Predictions of a model fitted to DFT for materials that may not exist (not calculations)

Calculations on glassy germanium-antimony-tellurium-selenium (5 at.% Ge, 9 at.% Sb, 19 at.% Te and 67 at.% Se) with ML-r2SCAN+rVV10 (remark: a learned potential made the glass) yield a Young modulus of 16 GPa.